Machine-learning estimates for possibly hypothetical materials

- In3BiP2N2 (Pm): ML-r2SCAN, quasi-harmonic to first order αV/3 at room temperature (r2SCAN) 5.3 ppm/°C
- Li3Zn4VS8 (P-4): ML-r2SCAN+rVV10 average linear thermal expansion coefficient at room temperature 9.9 ppm/°C
- Li3TaO4 (Pnma): ML-r2SCAN, quasi-harmonic to first order αV/3 at room temperature (r2SCAN) 15.1 ppm/°C
- Co5N (I4/m): ML-r2SCAN meta-GGA average linear thermal expansion coefficient at room temperature 10.9 ppm/°C
- Cs2RaFeF6 (Fm-3m): ML-r2SCAN, quasi-harmonic to first order αV/3 at room temperature (r2SCAN) 24.4 ppm/°C
- LaPt2P2 (P4/nmm): ML-r2SCAN, quasi-harmonic to first order αV/3 at room temperature (r2SCAN) 12.8 ppm/°C
- W2Al (I4/mmm): ML-r2SCAN, quasi-harmonic to first order αV/3 at room temperature (r2SCAN) 5.7 ppm/°C
- KSrAl2O2 (I4mm): ML-r2SCAN meta-GGA average linear thermal expansion coefficient at room temperature 17.4 ppm/°C
- HgZn7Te8 (F-43m): ML-r2SCAN+rVV10 average linear thermal expansion coefficient at room temperature 8.1 ppm/°C
- Nb3SbS6 (P6_322): ML-r2SCAN, quasi-harmonic to first order αV/3 at room temperature (r2SCAN) 9.6 ppm/°C
- Be6MoRu6 (I4/mmm): ML-r2SCAN, quasi-harmonic to first order αV/3 at room temperature (r2SCAN) 7.4 ppm/°C
- NaLi11Sb4 (Pm-3m): ML-r2SCAN+rVV10, quasi-harmonic to first order αV/3 at room temperature (r2SCAN) 31.6 ppm/°C